The (112) surface of Ta7InSe2 (I-4m2) was studied in ML-r2SCAN, where its surface energy per unit area equals 1.37 J m-2.